Machine-learning estimates, not calculations

Task: estimate the ML-estimated r2SCAN+rVV10 result for a film of cubic BaNbO3 (110) on tetragonal CuAlSe2 (101) (remark: this method failed a lab check: work of separation).
Answer: work of separation 1.02 J/m²

Task: estimate the ML-estimated r2SCAN+rVV10 result for Fm-3m SrS(100) on Pbcm CaNb2O4(100).
Answer: work of separation 0.7 J/m²